| Crystal | Space group | Theory | Imaginary dielectric function ε2 (interband only) at 1 eV |
|---|---|---|---|
| La2ScPd3Sb4 | P-4m2 | ML-r²SCAN | 17.3 |
| intermetallic Ti6RuRh5 | Immm, #71 | ML-r²SCAN | 25.9 |
| Ac8Zn12Ga15O5 (actinium zinc gallium oxide) | C2/m, #12 | ML-r²SCAN | 32.9 |
| La3Al3Si6Pd3W5 | P4/mmm, #123 | ML-r²SCAN | 28.1 |
| Y3LaS4 (yttrium lanthanum sulfide) | Cmmm, #65 | ML-r²SCAN | 2.51 |
| intermetallic V4ZnCu7 | Cmmm, #65 | ML-r²SCAN | 35.3 |
| Y4LiO3 (yttrium lithium oxide) | P2/c, #13 | ML-r²SCAN | 23.0 |
| intermetallic Sc5NiPd4 | P4/mmm, #123 | ML-r²SCAN | 7.9 |
| intermetallic CaIr8Pt4 | Cmcm, #63 | ML-r²SCAN | 75 |
| intermetallic Mg2NiV | C2/m, #12 | ML-r²SCAN | 34.0 |
| intermetallic La2MgAg3Ga4 | P-4m2, #115 | ML-r²SCAN | 25.2 |
| intermetallic LaCe3Hf3Cu10 | Pca21, #29 | ML-r²SCAN | 48.3 |
| TiV2Mo3O4 (titanium vanadium molybdenum oxide) | Amm2, #38 | ML-r²SCAN | 28.3 |
| LiSc2Au3 | P4/mmm | ML-r²SCAN | 19.9 |
| intermetallic Ca2SmZn2Sn3 | Cm, #8 | ML-r²SCAN | 19.2 |
| intermetallic La5ZnCu4 | P4/mmm, #123 | ML-r²SCAN | 23.8 |